Output of a DFT surrogate for possibly hypothetical materials (not simulated directly):

[ML-r2SCAN] Sr2YNbO6 (C2/m): ion-clamped dielectric constant = 4.2
[ML-r2SCAN+U and HSE06] Cs4Ce3Mn4GaO12 (Cmcm): ion-clamped dielectric constant = 3.7
[ML-r2SCAN] BaSr3Ag8Se8 (P-1): ion-clamped dielectric constant = 7.3
[ML-HSE06, on the structure from r2SCAN+U] Sr3Fe2F10 (Pmmm): ion-clamped dielectric constant = 2.2
[ML-HSE06] K3Tl3B2Se6 (P1): ion-clamped dielectric constant = 5.3
[ML-r2SCAN+U and HSE06] K8U2Ta3Bi3O24 (P1): ion-clamped dielectric constant = 4.5
[ML-r2SCAN] Ba2PtH4 (Pnma): ion-clamped dielectric constant (r²SCAN) = 6.5
[ML-r2SCAN] HBO2 (P21): ion-clamped dielectric constant = 2.6
[ML-r2SCAN] C17H18O4S (P2_1): ion-clamped dielectric constant (r²SCAN) = 2.7
[ML-r2SCAN] Na4MgAlAs3 (P2_1/c): ion-clamped dielectric constant (r²SCAN) = 6.8
[ML-r2SCAN] ThPb2S6 (P-31m): ion-clamped dielectric constant (r²SCAN) = 8
[ML-r2SCAN] Zn5OS4 (I-4): ion-clamped dielectric constant (r²SCAN) = 5.4